Estimated by a model fitted to DFT

- cubic LaRu₂ (111) covered by orthorhombic RuB₂ (100): ML-predicted r2SCAN+rVV10 work of separation 3.41 J/m²
- Im-3m Mo(110) on C2/c ZnSiO3(110): ML-predicted r2SCAN+rVV10 (remark: this method failed a lab check: work of separation) work of separation 1.99 J/m²
- In (101) on an orthorhombic perovskite-type LaInO₃ (001) substrate: ML-predicted r2SCAN+rVV10 (remark: this method failed a lab check: a work of adhesion's change between two substrates) work of separation 0.9 J/m²
- Bi(0001) on LiAlO2(100) (γ-LiAlO2 structure): ML-predicted r2SCAN+rVV10 (remark: this method failed a lab check: a work of adhesion's change between two substrates) work of separation 0.26 J/m²
- triclinic CaGe₂O₅ (010) covered by cubic GaP (110): ML-predicted r2SCAN+rVV10 work of separation 0.63 J/m²
- chalcopyrite CuAlTe₂ (001) covered by cubic Si (100): ML-predicted r2SCAN+rVV10 work of separation 1.39 J/m²
- orthorhombic Sr₃Sn₂O₇ (100) covered by monoclinic Ni₃Sn₄ (001): ML-predicted r2SCAN+rVV10 (remark: this method failed a lab check: work of separation) work of separation 0.85 J/m²
- Ni (001) on a SiC (10−10) (4H type) substrate: ML-predicted r2SCAN+rVV10 (remark: this method failed its lab check) work of separation 3.84 J/m²